* Sr3GaN3 (P2_1/c): ML-r2SCAN with spin–orbit coupling valence-band spin-splitting coefficient α 0.000 eV Å
* Sr2HgSnSe5 (Cmc2_1): ML-r2SCAN with spin–orbit coupling valence-band spin-splitting coefficient α 0.196 eV Å
* Ba4Ca2YAgHf8O24 (Pm): ML-r2SCAN with spin–orbit coupling valence-band spin-splitting coefficient α 0.098 eV Å
* Rb3BeF5 (I4/mcm): ML-r2SCAN with spin–orbit coupling valence-band spin-splitting coefficient α 0.000 eV Å
* Li6Y(AlO3)3 (P21/c): ML-r2SCAN with spin–orbit coupling valence-band spin-splitting coefficient α 0.000 eV Å
* Al4Zn3In2Te6S6 (I-4m2): ML-r2SCAN with spin–orbit coupling valence-band spin-splitting coefficient α 0.149 eV Å
* CuFeMo2O8 (P-4m2): ML-r2SCAN with spin–orbit coupling valence-band spin-splitting coefficient α 0.051 eV Å
* C16H12Cl2B4Zn (P-1): ML-r2SCAN with spin–orbit coupling valence-band spin-splitting coefficient α 0.000 eV Å
* Os2ZrSn (Fm-3m): ML-r2SCAN with spin–orbit coupling valence-band spin-splitting coefficient α 0.000 eV Å
* RbRhO2 (R-3m): ML-r2SCAN with spin–orbit coupling valence-band spin-splitting coefficient α 0.000 eV Å
* GaBiF6 (C2/m): ML-r2SCAN with spin–orbit coupling valence-band spin-splitting coefficient α 0.000 eV Å
* LiPdMnO4 (Cc): ML-r2SCAN with spin–orbit coupling valence-band spin-splitting coefficient α 0.075 eV Å
* Li4LuGa3Ag8F24 (Fm-3m): ML-r2SCAN with spin–orbit coupling valence-band spin-splitting coefficient α 0.000 eV Å
* SrNb2O3(PO4)2 (R-3m): ML-r2SCAN with spin–orbit coupling valence-band spin-splitting coefficient α 0.000 eV Å
* Pb4O3I2 (C2/m): ML-r2SCAN with spin–orbit coupling valence-band spin-splitting coefficient α 0.000 eV Å
* Sr3BiN (Pm-3m): ML-r2SCAN with spin–orbit coupling valence-band spin-splitting coefficient α 0.000 eV Å
* Ba(NbO3)2 (R-3): ML-r2SCAN with spin–orbit coupling valence-band spin-splitting coefficient α 0.000 eV Å
* C16H24Br2N4O2Cr2 (P-1): ML-r2SCAN with spin–orbit coupling valence-band spin-splitting coefficient α 0.000 eV Å
* YAgSnTe3 (Cmcm): ML-r2SCAN with spin–orbit coupling valence-band spin-splitting coefficient α 0.000 eV Å
* AlSe2 (Pm): ML-r2SCAN with spin–orbit coupling valence-band spin-splitting coefficient α 0.100 eV Å
* TlCaTeCl (R3m): ML-r2SCAN with spin–orbit coupling valence-band spin-splitting coefficient α 0.403 eV Å
* C12H15ClAs2O2S (P-1): ML-r2SCAN with spin–orbit coupling valence-band spin-splitting coefficient α 0.000 eV Å
* NaFeTeO5 (C2/c): ML-r2SCAN with spin–orbit coupling valence-band spin-splitting coefficient α 0.000 eV Å
* La7Be3Bi3O18 (Cm): ML-r2SCAN with spin–orbit coupling valence-band spin-splitting coefficient α 0.148 eV Å
* Fr2KTlCl4 (P2/m): ML-r2SCAN with spin–orbit coupling valence-band spin-splitting coefficient α 0.000 eV Å
* K2CuH3 (Cmce): ML-r2SCAN with spin–orbit coupling valence-band spin-splitting coefficient α 0.000 eV Å
* C14H12CaN6O2S2 (P2_1/c): ML-r2SCAN with spin–orbit coupling valence-band spin-splitting coefficient α 0.000 eV Å
* zirconium nitride chloride (R-3): ML-r2SCAN with spin–orbit coupling valence-band spin-splitting coefficient α 0.000 eV Å
* Sr3Nb3Co2NiO15 (P-1): ML-r2SCAN with spin–orbit coupling valence-band spin-splitting coefficient α 0.000 eV Å
* cryolite-type sodium hexafluoroindate: ML-r2SCAN with spin–orbit coupling valence-band spin-splitting coefficient α 0.000 eV Å
* CuAl2S3Br (Cm): ML-r2SCAN with spin–orbit coupling valence-band spin-splitting coefficient α 0.074 eV Å
* C4H10CdN6OS2 (P2/c): ML-r2SCAN with spin–orbit coupling valence-band spin-splitting coefficient α 0.000 eV Å